Surrogate-model predictions

Task: estimate the ML-DFT-HSE06 result for C(Ge)-Geᵢ in diamond-cubic Ge (space group Fd3̄m, No. 227) (remark: shallow levels aren't counted).
Answer: (2+/0) level's depth below the conduction band minimum 0.49 eV

Q: What does surrogate DFT-HSE06 give for Fe(Al)-In(Al) in sapphire (Al₂O₃) (remark: shallow levels aren't counted)?
A: The (1-/2-) level's depth below the conduction band minimum is 0.73 eV.

Q: What does surrogate DFT-HSE06 give for Lu(Ga)-P(Ga) in InGaZnO₄ (space group P2/m, No. 10) (long-range-ordered alloy) (remark: shallow levels aren't counted)?
A: The (2+/0) level's depth below the conduction band minimum is 0.1 eV.

Task: estimate the estimated DFT-HSE06 result for Au(Si)-Y(C) in zinc-blende SiC (remark: shallow levels aren't counted).
Answer: (2+/1+) level's depth below the conduction band minimum 1.85 eV

Task: estimate the surrogate DFT-HSE06 result for Hᵢ-Liᵢ in zinc-blende SiGe (long-range-ordered alloy) (remark: shallow levels aren't counted).
Answer: (2+/0) level's depth below the conduction band minimum 1.1 eV

Q: What does ML-DFT-HSE06 give for Fe on Al's site next to K on Al's site in zinc-blende AlAs (space group F-43m) (remark: shallow levels aren't counted)?
A: The donor ionization energy (1+/0) is 1.93 eV.

Q: What does ML-estimated DFT-HSE06 give for Br on Si's site next to interstitial Cl in diamond cubic Si (space group Fd-3m) (remark: shallow levels aren't counted)?
A: The donor ionization energy (1+/0) is 0.39 eV.

Task: estimate the surrogate DFT-HSE06 result for Hf on Ga's site next to La on Ga's site in β-Ga2O3 (space group C2/m) (remark: shallow levels aren't counted).
Answer: (2+/1+) level's depth below the conduction band minimum 3.86 eV

Q: What does surrogate DFT-HSE06 give for As(Zr)-Sn(Zr) in m-ZrO₂ (remark: shallow levels aren't counted)?
A: The (1+/1-) level's depth below the conduction band minimum is 2.03 eV.

Q: What does estimated DFT-HSE06 give for Cl(O)-Hᵢ in anatase TiO₂ (remark: shallow levels aren't counted)?
A: The (8+/4+) level's depth below the conduction band minimum is 2.95 eV.

Task: estimate the ML-estimated DFT-HSE06 result for In(Si)-O(N) in beta-Si₃N₄ (remark: shallow levels aren't counted).
Answer: (0/2-) level's depth below the conduction band minimum 1.21 eV

Q: What does ML-DFT-HSE06 give for W(Ga)-V(As) in zinc-blende GaAs (space group F4̄3m, No. 216) (remark: shallow levels aren't counted)?
A: The (2+/1+) level's depth below the conduction band minimum is 0.84 eV.

Task: estimate the estimated DFT-HSE06 result for Be on Si's site next to interstitial Be in α-quartz SiO2 (space group P3221) (remark: shallow levels aren't counted).
Answer: (1-/2-) level's depth below the conduction band minimum 0.96 eV

Q: What does ML-estimated DFT-HSE06 give for Cd(Al)-Sn(Al) in wurtzite AlN (remark: shallow levels aren't counted)?
A: The (0/2-) level's depth below the conduction band minimum is 0.67 eV.